Rough figures, taken from calculations and perturbed at random

Calculations on the Mg_Hf-W_Hf complex in monoclinic HfO2 (P21/c) with approximate HSE06 (remark: the host may rearrange around Mg_Hf–W_Hf(+2)) yield a charge-conserving binding energy for Mg_Hf(0) + W_Hf(+2) → Mg_Hf–W_Hf(+2) of 0.34 eV. With approximate HSE06, we obtain for a Mg_Hf substitution paired with W substituting for Hf in Hf0.5Zr0.5O2 in hafnia's polar orthorhombic form, with Hf and Zr in alternate (001) planes a binding energy for Mg_Hf(-2) + W_Hf(+2) → Mg_Hf–W_Hf(0) of 0.74 eV. With approximate r2SCAN, we obtain for K_i, q = +1 in SiC (P63mc) (4H) (remark: r2SCAN's barrier changed by -0.42 eV from the smaller supercell to the larger, so it may not be converged in the cell's size; At the highest saddle the closed shell isn't the lowest electronic state) a hopping barrier for long-range diffusion (within the (0 0 1) plane) of 2.14 eV. With approximate r2SCAN, we obtain for Li on Zn moving with a neighbouring V_Zn in charge state -3 in ZnSe (zinc-blende) (remark: The guest and the vacancy have formal charges of one sign, so they may repel, and be kept together only by the definition) a migration barrier (in all three dimensions) of 1.49 eV. Calculations on N at an O site paired with a Zn atom occupying an Al site in corundum (Al2O3) with approximate HSE06 yield a transition level above valence band (0/-1) of 1.73 eV. Calculations on a nearest-neighbor pair of Bi replacing a Si atom and an Au atom occupying a Si site in diamond cubic Si (Fd-3m) with approximate HSE06 (remark: at or just beyond a band edge in HSE06) yield a +2/+1 ionization level above the VBM of -0.54 eV. Calculations on interstitial As, q = +3 in rock-salt MgO with approximate HSE06 yield a diffusion barrier (in all three dimensions) of 1.74 eV. With approximate HSE06, we obtain for S at a site normally held by O in the first coordination shell of the Sn_Si substitutional defect in α-quartz SiO2 a +1/0 ionization level above the VBM of 1.14 eV.